Within ML-DFT-r2SCAN, a-Ga₂₃.₇Si₁₇.₃Al₁.₃O₂₈.₈N₂₈.₈ (remark: a learned potential made the glass) is found to have a static dielectric constant of 10.1.
Within ML-r2SCAN+rVV10, double-layer Pb₂Bi₂S₅ (remark: this method failed a lab check) is found to have a work of separation of 0.286 J/m².